Estimates for ideal, clean interfaces

bcc Nb(100) on top of cubic V3Si(100) by ML-estimated r2SCAN+rVV10 => work of separation 4.68 J/m²
P6/mmm LaGa2(10-11) on R3m GeTe(11-20) by ML-estimated r2SCAN+rVV10 (remark: this method failed a lab check: work of separation) => work of separation 1.25 J/m²
cubic ZrRh3(111) on top of CsCl-type YbPd(110) by ML-estimated r2SCAN+rVV10 => work of separation 3.14 J/m²
fergusonite GdNbO4(110) on top of orthorhombic TlI(001) by ML-estimated r2SCAN+rVV10 => work of separation 0.53 J/m²
Pt(111) bonded to Al-terminated V2AlC(0001) by ML-estimated r2SCAN+rVV10 (remark: this method has passed no lab check, and failed one on pairs that react) => work of separation 5.12 J/m²
Pm-3m MgAg(100) on I41/a SrMoO4(001) by ML-estimated r2SCAN+rVV10 (remark: this method failed a lab check: work of separation) => work of separation 0.82 J/m²
Cmce CoGe2(110) on R-3m RbDyO2(10-14) by ML-estimated r2SCAN+rVV10 (remark: this method failed a lab check: work of separation) => work of separation 0.98 J/m²
hexagonal Ti(0001) on top of orthorhombic Cu2GeTe3(010) by ML-estimated r2SCAN+rVV10 => work of separation 2.44 J/m²
cubic HfW2(111) on top of rhombohedral In6WO12(0001) by ML-estimated r2SCAN+rVV10 (remark: this method failed a lab check: work of separation) => work of separation 3.43 J/m²
bcc K(110) on top of cubic TaC(100) by ML-estimated r2SCAN+rVV10 => work of separation 0.74 J/m²
Pnma NiSi(001) on P4/mmm K2PtCl4(201) by ML-estimated r2SCAN+rVV10 (remark: this method failed a lab check: work of separation) => work of separation 0.51 J/m²
orthorhombic YGe(010) on top of rhombohedral RbTbSe2(10-11) by ML-estimated r2SCAN+rVV10 (remark: this method failed a lab check: work of separation) => work of separation 0.73 J/m²